Machine-learning estimates, not calculations

Crystal  Case  Theory  Binding energy (positive if they attract) (Fermi level at mid-gap) [eV]
sinoite (Si2N2O)  defect pair of interstitial beryllium and substitutional lanthanum on the silicon site (Be_i–La_Si)  ML-HSE06 hybrid DFT  2.69